Predictions of a model fitted to DFT for real and hypothetical materials (not simulated directly):

[an ML model of the study of a defect (r2SCAN+rVV10, against HSE06's band edges)] Cu2WS4 (I-42m), point defect P_i (remark: further charges may be stable): energy of formation of the defect with the Fermi energy at the gap centre, in the growth limit that favours it = 3.2 eV
[ML-r2SCAN with HSE06 band edges] Li3TaO4 (C2/c), point defect Mg_Li, in the growth regime where the defect forms most readily (remark: further charges may be stable): formation energy for EF in the middle of the band gap = -1.1 eV
[ML-r2SCAN with HSE06 band edges] Zn2SeS (P-4m2), Fe on Zn's site, in the growth that favours it most (remark: further charges may be stable): formation energy for EF in the middle of the band gap = 0.3 eV
[ML-r2SCAN+rVV10 with HSE06 band edges] Sm3Au3Bi4 (I-43d), point defect H_i, in the growth regime where the defect forms most readily (remark: further charges may be stable): formation energy for EF in the middle of the band gap = 1.5 eV
[ML-r2SCAN+rVV10 with HSE06 band edges] Ag2AsAuS3O (P2/c), point defect V_Au, in the growth regime where the defect forms most readily (remark: further charges may be stable): formation energy for EF in the middle of the band gap = 0.5 eV
[ML-r2SCAN with HSE06 band edges] BaMo4O8(PO4)2 (I-42m), point defect N_O, in the growth regime where the defect forms most readily (remark: further charges may be stable): formation energy for EF in the middle of the band gap = 2.0 eV
[ML-r2SCAN+rVV10 with HSE06 band edges] K3(SH)S (P21/c), S vacancy, in the growth that favours it most (remark: further charges may be stable): formation energy for EF in the middle of the band gap = 0.9 eV
[ML-r2SCAN with HSE06 band edges] Zn4SeS3 (P-43m), point defect Au_Zn, in the growth regime where the defect forms most readily (remark: further charges may be stable): formation energy for EF in the middle of the band gap = 0.9 eV